Estimates for ideal, clean interfaces

With surrogate r2SCAN+rVV10, we obtain for orthorhombic Cu$_3$Sn(021)/tetragonal VNi$_3$(101) an interface separation energy of 3.84 J/m^2.

Calculations on rock-salt potassium hydride (100)/L-Mg$_2$NF(001) with surrogate r2SCAN+rVV10 yield an interface separation energy of 0.81 J/m^2.

With surrogate r2SCAN+rVV10, we obtain for orthorhombic ZrPtGe(001)/cubic ruthenium aluminide (100) an interface separation energy of 4.48 J/m^2.

With surrogate r2SCAN+rVV10, we obtain for Pm-3m ScAl3(100) on Pmmn Cu3Al(001) an interface separation energy of 2.78 J/m^2.

Calculations on tetragonal titanium aluminide (001)/cubic niobium-germanium(100) with surrogate r2SCAN+rVV10 yield an interface separation energy of 4.05 J/m^2.

Calculations on bcc molybdenum(110)/WC-type zirconium monotelluride (10-11) with surrogate r2SCAN+rVV10 yield an interface separation energy of 3.32 J/m^2.

With surrogate r2SCAN+rVV10, we obtain for tetragonal germanium dioxide (110)/cubic rubidium calcium fluoride (110) an interface separation energy of 1.69 J/m^2.

With surrogate r2SCAN+rVV10, we obtain for bcc tantalum(110)/pyrite-type palladium diarsenide (100) an interface separation energy of 3.63 J/m^2.

With surrogate r2SCAN+rVV10, we obtain for cubic TmMg(100)/bcc chromium(100) an interface separation energy of 2.45 J/m^2.

With surrogate r2SCAN+rVV10, we obtain for orthorhombic silver thiophosphate (010)/rhombohedral Ca$_2$PI(0001) an interface separation energy of 0.25 J/m^2.

With surrogate r2SCAN+rVV10, we obtain for hexagonal tungsten mononitride (0001)/cubic aluminum phosphide (111)A (remark: this method failed a lab check: work of separation) an interface separation energy of 3.69 J/m^2.

Calculations on ilmenite-type magnesium titanate (0001) covered by ruthenium aluminide (110) with surrogate r2SCAN+rVV10 (remark: this method failed a lab check: a work of adhesion's change between two substrates) yield a work of interfacial separation per unit area of 0.94 J/m^2.

With surrogate r2SCAN+rVV10, we obtain for P63/mmc AgCoO2(10-10) on Fm-3m PbS(110) an interface separation energy of 0.82 J/m^2.

Calculations on P63/mmc RhTe(10-11) on Cmc21 Cs2S3(110) with surrogate r2SCAN+rVV10 (remark: this method failed a lab check: work of separation) yield an interface separation energy of 0.65 J/m^2.

With surrogate r2SCAN+rVV10, we obtain for cubic Pd$_3$Sn(100)/tetragonal zinc tin arsenide (110) (remark: this method failed a lab check: work of separation) an interface separation energy of 2.45 J/m^2.

With surrogate r2SCAN+rVV10, we obtain for P-3m1 Ag2F(01-11) on Fm-3m Pt(100) an interface separation energy of 2.26 J/m^2.